Estimates, from a fitted model

For each compound: ML-estimated band gap [eV]; ML-estimated Debye temperature Θ_D [K]
Y4GeSe4O4 1.47, 313
RbCaN 1.47, 245
ScSeCl 2.47, 248
Sc2SiCO7 6.03, 624
TaBaPO2 (#221) 1.10, 368
AgRb2AsSe4 1.62, 148
RbGeP (#186) 1.21, 267
Bi3HgTl5Te10 0.29, 132